Compound & Symmetry & Method & Lowest plasma frequency [eV] \\
\hline
HfFe6Sn6 & P6/mmm & ML-r2SCAN meta-GGA & 1.40 \\